| formula | space group | case | functional | remark | result |
|---|---|---|---|---|---|
| BaTi$_{2}$O(PO$_{4}$)$_{2}$ | C2, No. 5 | neutral vacancy on the P sublattice (V$_\text{P}$), P-rich growth conditions | ML-r²SCAN+U | - | formation enthalpy 6.80 eV |
| Fe(110) on top of Sn-terminated orthorhombic perovskite-structured CaSnO$_{3}$(010) | - | - | ML-r²SCAN+rVV10 with HSE06 band edges | - | E$_{c}$ − E$_{F}$ at the interface 1.05 eV |
| crystalline V3Ru on amorphous Al2O3 | - | - | ML-r2SCAN | a learned potential made the glass | unrelaxed work of separation 2.98 J m-2 |
| SrSi$_{2}$O$_{5}$ | Pnma, No. 62 | - | ML-r2SCAN | - | average lattice thermal conductivity κ$_{L}$ at 300 K without isotope scattering (Boltzmann transport equation, r2SCAN) 3.18 W/m-K |
| Ba$_{2}$Au$_{3}$Al$_{4}$Sn | P$\bar{4}$m2, No. 115 | - | ML-r2SCAN | - | predicted electronic band gap 0.00 eV |
| MnFe$_{2}$NiAl$_{4}$ | R$\bar{3}$m, No. 166 | - | ML-r²SCAN+rVV10 | - | ΔH$_{f}$ -0.34 eV/atom |
| RbHg$_{26}$Se$_{26}$I | F$\bar{4}$3m, No. 216 | - | ML-HSEsol | - | predicted electronic band gap 0.20 eV |
| film of Bi$_{3}$Ta on a-HfSiO$_{4}$, interfacial oxygen 2 nm⁻² | - | - | ML-r2SCAN | a learned potential made the glass; this method failed a lab check | effective workfunction Φ$_{eff}$ 4.67 eV |
| In$_{0.3125}$Al$_{0.6875}$As$_{0.1875}$P$_{0.8125}$/In$_{0.6875}$Ga$_{0.3125}$As$_{0.0625}$P$_{0.9375}$ interface, pseudomorphic on GaAs(110) | - | - | ML-HSE06 + spin-orbit coupling | this method failed a lab check | VBO (In$_{0.3125}$Al$_{0.6875}$As$_{0.1875}$P$_{0.8125}$ − In$_{0.6875}$Ga$_{0.3125}$As$_{0.0625}$P$_{0.9375}$) -0.39 eV |
| Nb$_{36}$CrGe$_{23}$ | Pmm2, No. 25 | - | ML-r2SCAN | - | predicted electronic band gap 0.00 eV |
| Na$_{3}$TaO$_{4}$ | Pmn2$_{1}$, No. 31 | - | ML-r2SCAN | - | G 16.4 GPa |
| ordered Cs$_{2}$Sr$_{0.5}$Ca$_{0.5}$AtIBr$_{2}$ | Pc, No. 7 | - | ML-r²SCAN+rVV10 | - | CBM effective mass 0.38 m0 |
| LaAuBi | P6$_{3}$/mmc, No. 194 | - | ML-r²SCAN+rVV10 | - | predicted electronic band gap 0.00 eV |
| ordered GaSb$_{0.25}$As$_{0.25}$P$_{0.5}$ | Pmn2$_{1}$, No. 31 | Na in an interstitial position (Na$_\text{i}$) | an ML model of the study of a defect (r²SCAN, against HSE06's band edges) | further charges may be stable | ΔE$_{f}$ of the defect at midgap under optimal growth conditions for its formation 1.45 eV |
| AgMg$_{2}$InS$_{4}$ | Pmn2$_{1}$, No. 31 | temperature: 300 | ML-r2SCAN | - | average lattice thermal conductivity κ$_{L}$ at 300 K without isotope scattering (Boltzmann transport equation, r2SCAN) 2.69 W/m-K |
| ordered CaHg$_{0.5}$Zn$_{0.5}$(10$\bar{1}$) slab | P2$_{1}$/m, No. 11 | - | ML-r2SCAN | - | energy of hydrogen adsorption with the regularized-restored SCAN (r²SCAN) functional -0.40 eV |
| a-Mg–Si–O–N (33.1 at.% Mg, 12.3 at.% Si, 48.6 at.% O and 6 at.% N) | - | - | ML-HSE06 | a learned potential made the glass | predicted band gap E$_{g}$ including band-tail states 4.12 eV |
| 1L-SnS/Pb(111) | - | - | ML-r²SCAN+rVV10 | - | unrelaxed work of separation W$_{sep}$ 0.47 J m-2 |
| Y$_{2}$Mg$_{5}$Ga$_{7}$Cu$_{2}$Pd$_{2}$(101) slab | I4/mcm, No. 140 | - | ML-r2SCAN | - | vacuum work function 3.87 eV |
| CsHgRhCl$_{6}$ | P312, No. 149 | - | ML-r²SCAN+rVV10 | - | CBM effective mass 6.0 m0 |
| SrPd$_{2}$AsP | I4mm, No. 107 | - | ML-r2SCAN | - | predicted electronic band gap 0.00 eV |
| ordered CuIn$_{0.5}$Al$_{0.5}$SeS | P1, No. 1 | - | ML-r²SCAN+rVV10 | - | average lattice thermal conductivity κ$_{L}$ at 300 K without isotope scattering (Boltzmann transport equation, r2SCAN) 5.4 W/m-K |
| AlAs0.25Sb0.75/GaAs on GaSb(001) | - | - | ML-HSE06 + spin-orbit coupling | this method failed a lab check | VBO (AlAs$_{0.25}$Sb$_{0.75}$ − GaAs) -0.27 eV |
| Sc$_{5}$Ga$_{2}$Si$_{2}$ | Cmce, No. 64 | - | ML-r2SCAN | - | ΔH$_{f}$ -0.71 eV/atom |